Worth remembering: CuGeNb has an ML-estimated mean atomic volume of 14.7 Å³.